Estimates, from a fitted model

Columns: ML-estimated band gap [electron volts]; ML-estimated mean atomic volume [Å³]; ML-estimated bulk modulus [GPa]
LiBi3(BrO2)2: 2.96 18.7 49.6
Ge₀.₅₅Pb₀.₄₅Se: 0.80 26 39.2
sodium tin gallium sulfide (NaSnGaS₄): 2.78 25 22.8
TbGa₇P₂O₁₇: 5.60 11.1 159
magnesium nickel oxide (Mg₀.₆₆Ni₀.₃₄O) (Fm3̄m): 4.41 9.3 168
niobium iodide (NbI₄): 0.99 37 16.0
cesium lithium iron chloride (Cs₂LiFeCl₆): 2.37 27 20.8
cesium sodium erbium telluride (CsNa₃Er₂Te₅): 1.78 34 23.9